Task: estimate the ML-r2SCAN shifted to the HSE06 gap result for Li3NbO4 [C2/m, monoclinic].
Answer: refractive index at long wavelengths 2.00

Q: What does ML-r2SCAN+rVV10 shifted to the HSE06 gap give for Ra2AsI [R-3m, rhombohedral]?
A: The refractive index at long wavelengths is 2.35.

Q: What does ML-r2SCAN shifted to the HSE06 gap give for Ba7TaTi8N17 [Pbcm, orthorhombic]?
A: The refractive index at long wavelengths is 2.66.

Q: What does ML-r2SCAN+rVV10 shifted to the HSE06 gap give for C5H7Br2ClOs2O [P21/c, monoclinic]?
A: The refractive index at long wavelengths is 2.05.

Task: estimate the ML-r2SCAN+rVV10 shifted to the HSE06 gap result for (Se8)3(NI3) [R3m, rhombohedral].
Answer: refractive index at long wavelengths 2.82

Task: estimate the ML-r2SCAN+rVV10 shifted to the HSE06 gap result for Ga2LiNp3Se6 [C2/m].
Answer: refractive index at long wavelengths 3.09

Task: estimate the ML-r2SCAN shifted to the HSE06 gap result for La2CrO6 [I-42m].
Answer: refractive index at long wavelengths 2.10

Task: estimate the ML-r2SCAN shifted to the HSE06 gap result for FeRe3O12 [P63/m, hexagonal].
Answer: refractive index at long wavelengths 1.97

Task: estimate the ML-r2SCAN+rVV10 shifted to the HSE06 gap result for ordered ZnI0.5Cl1.5 [Pmm2, orthorhombic].
Answer: refractive index at long wavelengths 1.89

Task: estimate the ML-r2SCAN+rVV10 shifted to the HSE06 gap result for SrCa2Cd3Te6 [C2/m, monoclinic].
Answer: refractive index at long wavelengths 2.77

Task: estimate the ML-r2SCAN shifted to the HSE06 gap result for LaGaO3 [R3m, rhombohedral].
Answer: refractive index at long wavelengths 2.06

Task: estimate the ML-r2SCAN+rVV10 shifted to the HSE06 gap result for C6H18Cl4B2Cd [P-1, triclinic].
Answer: refractive index at long wavelengths 1.64

Q: What does ML-r2SCAN shifted to the HSE06 gap give for NaLi5MgTe4 [C2/c]?
A: The refractive index at long wavelengths is 2.21.

Task: estimate the ML-r2SCAN+rVV10 shifted to the HSE06 gap result for PbC10N2F6I4Cl2 [P-1].
Answer: refractive index at long wavelengths 1.91

Task: estimate the ML-r2SCAN shifted to the HSE06 gap result for RbNb5O13 [Pbcm, orthorhombic].
Answer: refractive index at long wavelengths 2.07

Q: What does ML-r2SCAN+rVV10 shifted to the HSE06 gap give for K5RbI6 [C2/m, monoclinic]?
A: The refractive index at long wavelengths is 1.71.

Q: What does ML-r2SCAN+rVV10 shifted to the HSE06 gap give for MnC6N2H4Br2 [P21, monoclinic]?
A: The refractive index at long wavelengths is 1.83.

Q: What does ML-r2SCAN shifted to the HSE06 gap give for ordered ZnSe0.5S0.5 [P-4m2, tetragonal]?
A: The refractive index at long wavelengths is 2.37.

Task: estimate the ML-r2SCAN shifted to the HSE06 gap result for Nd4Mo3W3O24 [P21/m, monoclinic].
Answer: refractive index at long wavelengths 1.96

Q: What does ML-r2SCAN+U shifted to the HSE06 gap give for ScBe3Al3Co2O12 [Pnma, orthorhombic]?
A: The refractive index at long wavelengths is 1.94.

Task: estimate the ML-r2SCAN shifted to the HSE06 gap result for TiBe10Ni2Ge3S19 [Cm, monoclinic].
Answer: refractive index at long wavelengths 2.60

Task: estimate the ML-r2SCAN shifted to the HSE06 gap result for CdPH [C2, monoclinic].
Answer: refractive index at long wavelengths 2.71

Task: estimate the ML-r2SCAN+rVV10 shifted to the HSE06 gap result for ordered Hg0.4Cd0.6Se [Imm2, orthorhombic].
Answer: refractive index at long wavelengths 2.84

Q: What does ML-r2SCAN shifted to the HSE06 gap give for CsRb2F3 [Immm, orthorhombic]?
A: The refractive index at long wavelengths is 1.457.